Estimates for ideal, clean interfaces

At the ML-predicted r2SCAN+rVV10 level, Fm$\bar{3}$m Au (110)/Fm$\bar{3}$m Cu (100) shows a work of separation of 2.81 J/m².
At the ML-predicted r2SCAN+rVV10 level, P6/mmm SrAg$_{5}$ (10$\bar{1}$0)/P6/mmm AlB$_{2}$ (10$\bar{1}$1) shows a work of separation of 1.77 J/m².
At the ML-predicted r2SCAN+rVV10 level, I4/mmm WSi2(110) on I4/mmm ZrAl3(101) shows a work of separation of 3.21 J/m².
According to ML-predicted r2SCAN+rVV10, P6$_{3}$/mmc Tc (10$\bar{1}$0)/Cmcm CaAg (010) has a work of separation of 2.32 J/m².
According to ML-predicted r2SCAN+rVV10, Fm$\bar{3}$m VN (100)/Cmcm ZrSi$_{2}$ (001) has a work of separation of 1.77 J/m².
At the ML-predicted r2SCAN+rVV10 level, Pbca HfO$_{2}$ (010)/Cmcm Gd$_{3}$NbO$_{7}$ (010) shows a work of separation of 2.09 J/m².
According to ML-predicted r2SCAN+rVV10, P4$_{2}$/mnm TiO$_{2}$ (100)/P$\bar{1}$ HfZrO$_{4}$ (110) [baddeleyite (110)] has a work of separation of 1.29 J/m².
At the ML-predicted r2SCAN+rVV10 level, Fm$\bar{3}$m TaN (100)/C2/m Ti$_{8}$Se$_{3}$ (001) shows a work of separation of 2.69 J/m².
According to ML-predicted r2SCAN+rVV10, P4/mmm FePd (001)/P4/mcc NbTe$_{4}$ (110) has a work of separation of 2.12 J/m².
According to ML-predicted r2SCAN+rVV10, Fm-3m KI(110) on F-43m BN(110) has a work of separation of 0.28 J/m².
According to ML-predicted r2SCAN+rVV10, P4$_{2}$/mnm GeO$_{2}$ (110)/P4/nmm BaHI (001) has a work of separation of 0.31 J/m².
At the ML-predicted r2SCAN+rVV10 level, Cmcm VB (010)/Fm$\bar{3}$m Al (111) shows a work of separation of 4.42 J/m².